{"compound": "film of cubic Li2O(111) on rhombohedral BiFeO3(11-20)", "method": "ML-r2SCAN+rVV10 with HSE06 band edges", "valence offset (film less substrate) [eV]": 0.18}
{"compound": "CdZnS2", "space_group": "#100", "method": "ML-r2SCAN+rVV10", "bulk modulus [GPa]": 68}